Estimates for ideal, clean interfaces

ML-predicted r2SCAN+rVV10 predicts that P-6m2 ZrTe(10-10) on Cmcm TaB(111) has a work of separation W_sep of 1.4 J m-2.